crystal & space group & case & theory & remark & result \\
\hline
PdV5Sb2 & P-4m2 & - & ML-r2SCAN & - & transverse sound speed 3.0 km/s \\
K2LiCoF6 & Immm & - & ML-r2SCAN+U shifted to the HSE06 gap & - & onset of direct absorption at 1 per μm 4.3 eV \\
SrAl2S4 & Fd-3m & neutral Sr vacancy, Sr-rich & ML-r2SCAN & - & change of net moment 0.1 μB \\
SmScN2 & R-3m & - & ML-r2SCAN & - & electron polaron binding 40 meV \\
LiBr(100) on a CsS(011) substrate & - & - & ML-r2SCAN+rVV10 & - & shortest distance across 3.5 Å \\
La6In2ONp & Pmm2 & - & ML-r2SCAN+rVV10 & probably metallic, and in good metals electrons carry most of the heat & minimum lattice thermal conductivity 0.40 W/(m K) \\
Rh(001) on a Mo2N(100) substrate & - & - & ML-r2SCAN+rVV10 & - & spacing 2.1 Å \\
Ag4Cd3Sn2Se9 & P1 & - & ML-r2SCAN+rVV10 & - & Debye temperature 159 K \\